Surrogate-model predictions

formula & functional & remark & result \\
\hline
P-3m1 CaO2H2(0001) on Fm-3m SrCl2(111) & ML-r2SCAN+rVV10 & - & interface separation energy 0.22 J/m² \\
cubic Ir (110) deposited on hexagonal Zr$_{5}$Si$_{3}$ (0001) & ML-r2SCAN+rVV10 & - & interface separation energy 6.21 J/m² \\
tetragonal Ta$_{4}$N$_{5}$ (100) deposited on orthorhombic PtSi (100) & ML-r2SCAN+rVV10 & - & interface separation energy 2.61 J/m² \\
P63/mmc Pm(0001) on P63/mmc Nb4AlC3(0001) & ML-r2SCAN+rVV10 & - & interface separation energy 3.12 J/m² \\
rhombohedral LiPb (01$\bar{1}$2) deposited on cubic Lu$_{2}$Ti$_{2}$O$_{7}$ (110) & ML-r2SCAN+rVV10 & this method failed a lab check: work of separation & interface separation energy 0.94 J/m² \\
Pnma Ir3Si4(100) on Pm-3m Ti3AlN(100) & ML-r2SCAN+rVV10 & - & interface separation energy 3.4 J/m² \\
trigonal Nd$_{2}$O$_{2}$S (0001) deposited on rhombohedral RbTmO$_{2}$ (10$\bar{1}$4) & ML-r2SCAN+rVV10 & - & interface separation energy 1.05 J/m² \\
fluorite-type PtIn$_{2}$ (110) deposited on tetragonal Nb$_{5}$Si$_{3}$ (110) & ML-r2SCAN+rVV10 & - & interface separation energy 2.91 J/m² \\
orthorhombic PdSi (011) deposited on body-centered cubic W (110) & ML-r2SCAN+rVV10 & - & interface separation energy 3.82 J/m² \\
Fe (110) deposited on B-terminated MgB$_{2}$ (0001) & ML-r2SCAN+rVV10 & this method has passed no lab check, and failed one on pairs that react & work of interfacial separation per unit area 5.51 J/m² \\
fcc Cu (111) deposited on cubic Ni$_{3}$Ge (110) & ML-r2SCAN+rVV10 & - & interface separation energy 3.7 J/m² \\
cubic HfW$_{2}$ (100) deposited on anti-ThCr2Si2-type Gd$_{2}$BiO$_{2}$ (001) & ML-r2SCAN+rVV10 & - & interface separation energy 3.61 J/m² \\
Fd-3m YRh2(110) on Pnma BaCeO3(001) & ML-r2SCAN+rVV10 & this method failed a lab check: work of separation & interface separation energy 2.01 J/m² \\
Pnma Mg2SiO4(101) on P4/nmm LaSF(001) & ML-r2SCAN+rVV10 & - & interface separation energy 1 J/m² \\
γ-Ni (100) deposited on hexagonal Ti$_{2}$AlC (0001) & ML-r2SCAN+rVV10 & - & interface separation energy 5.28 J/m² \\
body-centered cubic W (100) deposited on rhombohedral Tl$_{2}$O (0001) & ML-r2SCAN+rVV10 & this method failed a lab check: work of separation & interface separation energy 1.59 J/m² \\